Estimates for ideal, clean interfaces

- NbB(001) grown on Pt6Si5(001): estimated r2SCAN+rVV10 work of separation 3.7 J m⁻²
- P-62m TaN(10-10) on Pm-3m FeRh(100): estimated r2SCAN+rVV10 work of separation 4.8 J m⁻²
- Cmcm AgCuS(100) on P63/mmc SrAgP(10-10): estimated r2SCAN+rVV10 work of separation 0.9 J m⁻²
- K2PtCl6(110) grown on GdVO4(100): estimated r2SCAN+rVV10 work of separation 0.3 J m⁻²
- Fm-3m LaMg3(110) on Pbcn CaNb2O6(010): estimated r2SCAN+rVV10 (remark: this method failed a lab check: work of separation) work of separation 1.5 J m⁻²
- I-43m Pd16S7(110) on I-42d AgGaTe2(110): estimated r2SCAN+rVV10 (remark: this method failed a lab check: work of separation) work of separation 1.6 J m⁻²
- ZrRu(110) grown on TaIr3(111): estimated r2SCAN+rVV10 work of separation 5.1 J m⁻²
- I4/mmm WSi2(001) on P212121 KAs(001): estimated r2SCAN+rVV10 (remark: this method failed a lab check: work of separation) work of separation 0.6 J m⁻²
- I4/mcm Fe2B(101) on Im-3m Fe(110): estimated r2SCAN+rVV10 work of separation 4.5 J m⁻²
- Li(110) on KBr(001) (rock salt structure): estimated r2SCAN+rVV10 (remark: this method failed a lab check: a work of adhesion's change between two substrates) work of separation 0.3 J m⁻²
- Al(111) grown on OsP2(101): estimated r2SCAN+rVV10 (remark: this method failed a lab check: work of separation) work of separation 2.4 J m⁻²
- ThRh3(100) grown on Cu2CdSiSe4(010): estimated r2SCAN+rVV10 (remark: this method failed a lab check: work of separation) work of separation 2.3 J m⁻²
- Cu3Al(100) grown on Ti2C(111): estimated r2SCAN+rVV10 work of separation 4.1 J m⁻²
- Imm2 Cu2SnTe3(121) on P63/mmc Ti(0001): estimated r2SCAN+rVV10 work of separation 2.6 J m⁻²
- R-3m KLaTe2(0001) on R-3c TeO3(01-12): estimated r2SCAN+rVV10 work of separation 0.9 J m⁻²
- Mo(100) grown on V3S(110): estimated r2SCAN+rVV10 work of separation 5.4 J m⁻²
- KMgF3(100) grown on Li3NbO4(100): estimated r2SCAN+rVV10 work of separation 0.6 J m⁻²
- SrMg(110) grown on GdAlO3(001): estimated r2SCAN+rVV10 (remark: this method failed a lab check: work of separation) work of separation 1 J m⁻²
- SrGeTeO6(11-22) grown on Sb2Te3(0001): estimated r2SCAN+rVV10 work of separation 0.3 J m⁻²
- MgTa2O6(100) grown on KBr(100): estimated r2SCAN+rVV10 work of separation 0.5 J m⁻²
- Nb3Te(110) grown on TiIr3(110): estimated r2SCAN+rVV10 work of separation 6.2 J m⁻²
- Zr2Si(211) grown on PdCoO2(01-12): estimated r2SCAN+rVV10 work of separation 3.6 J m⁻²
- YCu5(10-10) grown on Nb21S8(110): estimated r2SCAN+rVV10 work of separation 3.4 J m⁻²
- IrAs3(100) grown on CuRhO2(01-12): estimated r2SCAN+rVV10 work of separation 1.8 J m⁻²
- SrAgP(0001) grown on MgTiO3(0001): estimated r2SCAN+rVV10 work of separation 1.5 J m⁻²
- Ge(110) grown on CdTe(110): estimated r2SCAN+rVV10 work of separation 0.9 J m⁻²
- Ga2AsP(100) [zincblende (110)] grown on cubic CdSe(110): estimated r2SCAN+rVV10 work of separation 0.6 J m⁻²
- Au(111) grown on Fe4N(110): estimated r2SCAN+rVV10 work of separation 3.2 J m⁻²
- SrSn(010) grown on CuAu(001): estimated r2SCAN+rVV10 work of separation 1.8 J m⁻²
- RuAl(110) deposited on BeAl2O4(100): estimated r2SCAN+rVV10 (remark: this method failed a lab check: a work of adhesion's change between two substrates) work of separation 1.5 J m⁻²
- NbAs2(20-1) grown on V3Sb(110): estimated r2SCAN+rVV10 work of separation 4.1 J m⁻²
- Fm-3m Au(100) on P63/mmc SrCuAs(11-20): estimated r2SCAN+rVV10 (remark: this method failed a lab check: work of separation) work of separation 1.8 J m⁻²